Estimated by a model fitted to DFT

Q: What does ML-predicted r2SCAN+rVV10 give for R-3m PtTe(0001) on P4mm BaTiO3(110) (remark: this method failed a lab check: work of separation)?
A: The work of separation is 0.4 J/m².

Q: What does ML-predicted r2SCAN+rVV10 give for cubic LaMg2(100) on top of cubic TbHg(110)?
A: The work of separation is 1.9 J/m².

Q: What does ML-predicted r2SCAN+rVV10 give for Fm-3m YP(100) on I4/mmm Pt2Si(100)?
A: The work of separation is 2 J/m².

Q: What does ML-predicted r2SCAN+rVV10 give for P-3m1 HfSe2(0001) on I-42d CuInS2(101)?
A: The work of separation is 0.2 J/m².